Estimates, from a fitted model

Columns: ML-estimated volume per atom [Å³]; ML-estimated enthalpy of formation [eV/atom]
Np2Pd3B: 17.09 -0.55
Cs₂USi₂S₉: 28.6 -1.22
Sr₂ThAg₂O₅: 16.88 -2.48